Learned estimates of DFT results for known or invented materials (not calculations).

According to ML-r²SCAN, amorphous Al78Zr13B9 (remark: a learned potential made the glass) has an energy of formation from the elements of -0.07 eV per atom.
According to ML-r²SCAN, amorphous Al60Nb19C21 (remark: a learned potential made the glass) has an energy of formation from the elements of -0.05 eV per atom.
According to ML-r²SCAN+rVV10, amorphous 72.1SiO2–16.3P2O5–11.6SrO (mol%) (remark: a learned potential made the glass) has an energy of formation from the elements of -2.82 eV per atom.
According to ML-r²SCAN+rVV10, amorphous Hf79Si14Ti7 oxide (remark: a learned potential made the glass) has an energy of formation from the elements of -3.58 eV per atom.